At the ML-HSE06 + SOC level, an In₀.₃₁₂₅Ga₀.₆₈₇₅As₀.₇₅Sb₀.₂₅/In₀.₅₆₂₅Ga₀.₄₃₇₅As heterostructure on InP(110) (remark: this method failed a lab check) shows a valence-band edge of In₀.₃₁₂₅Ga₀.₆₈₇₅As₀.₇₅Sb₀.₂₅ above that of In₀.₅₆₂₅Ga₀.₄₃₇₅As of 0.3 eV.